* ordered InAs0.25P0.75 (P-43m, #215), phosphorus-site sulfur (SP): ML-r2SCAN+rVV10 with HSE06 band edges (remark: further charges may be stable) transition level above valence band (0/-1) 1.46 eV